{"formula": "Ge₀.₈₄₃₇₅Si₀.₁₅₆₂₅/Si₀.₀₃₁₂₅Ge₀.₈₄₃₇₅Sn₀.₁₂₅ on a (001) Si₀.₃₄₃₇₅Ge₀.₆₅₆₂₅ substrate", "xc": "ML-HSE06 with spin–orbit coupling", "remark": "this method failed a lab check", "E_v(Si₀.₁₅₆₂₅Ge₀.₈₄₃₇₅) - E_v(Si₀.₀₃₁₂₅Ge₀.₈₄₃₇₅Sn₀.₁₂₅) [eV]": -0.40}
{"formula": "InSb (110) deposited on InGaSb₂ (100) [zincblende (110)]", "xc": "ML-r²SCAN+rVV10", "remark": "this method failed a lab check", "ideal work of separation (W_sep) [J m-2]": 1.23}
{"formula": "SiGa₂Bi", "sg": "I4/mmm, tetragonal", "xc": "ML-r2SCAN", "predicted energy gap [eV]": 0.00}
{"formula": "1L WS₂/NbS₂", "xc": "ML-r²SCAN+rVV10", "work per unit area to rigidly separate the interface [J m-2]": 0.32}
{"formula": "CaO", "sg": "Fm-3m", "case": "Gd on Ca's site", "xc": "ML-r²SCAN with HSE06 band edges", "remark": "further charges may be stable; 4f levels left out", "donor level (+/0) above E_v [eV]": 5.32}
{"formula": "Cu₂CdSnSe₂S₂", "sg": "Fmm2, orthorhombic", "case": "Li at the Cd position, at the defect's most favorable μ limit", "xc": "ML-r²SCAN with HSE06 band edges", "remark": "further charges may be stable", "formation energy (E_F = E_g/2) [eV]": 0.29}
{"formula": "ReOCl4", "sg": "P-3m1", "xc": "ML-r2SCAN", "electronic part of the relative permittivity at the r²SCAN level": 4.36}
{"formula": "Ga₀.₅Al₀.₅As/Al₀.₁₂₅Ga₀.₈₇₅As₀.₅₆₂₅Sb₀.₄₃₇₅ on a (001) GaP₀.₀₆₂₅Sb₀.₉₃₇₅ substrate", "xc": "ML-HSE06 with spin–orbit coupling", "remark": "this method failed a lab check", "E_v(Al₀.₅Ga₀.₅As) - E_v(Al₀.₁₂₅Ga₀.₈₇₅As₀.₅₆₂₅Sb₀.₄₃₇₅) [eV]": -0.34}